Please note that all values here are machine-learned estimates of the indicated method's results, not actual calculations or measurements. Some random noise has been added.

In the surrogate DFT-HSE06 description of a S–Nb defect pair (S_{Ge}–Nbᵢ) in germanium (Ge), the binding energy (positive if they attract) (between neutral defects) is 1.67 eV.
The surrogate DFT-HSE06 functional places the association energy (> 0 is attractive) for neutral pair from neutral constituents for a vacancy of O next to As on O's site in MgO (Fm-3m) at 2.9 eV.
In surrogate DFT-HSE06, the binding energy Eb for neutral defects (positive = bound) associated with the V_Si–Sn_Ge pair in zinc-blende GeSi (long-range-ordered alloy) is about 1.1 eV.
The short answer is that the surrogate DFT-r2SCAN segregation energy (minimum dopant energy over interface sites minus its energy within the semiconductor) for an interface between RuZn<sub>3</sub> and Si(001) containing an interstitial hydrogen atom (remark: an idealized interface) is -1.0 eV.
Surrogate DFT-r2SCAN | sodium at an interstitial site at the plane of contact between Rh and SiGe(001) (remark: an idealized interface) | solute segregation energy (energy with the dopant at its preferred interface site less that with it in the semiconductor) | about -2.1 eV
Note on the Al2BeV cluster in diamond-cubic Ge (Fd-3m, no. 227): total binding energy (neutral cluster relative to all its separate neutral parts, positive if bound) with surrogate DFT-HSE06 is about 1.77 eV.
The surrogate DFT-HSE06 association energy (neutral defects, positive if bound) for As on Si's site next to Na on Si's site in α-quartz SiO2 (P3221) is 6.8 eV.
